Surrogate-model predictions for real and hypothetical materials (not simulated directly):

With ML-RPBE, we obtain for the CoIr₂ (103) surface in Immm an adsorption energy of CO by RPBE of -1.79 eV.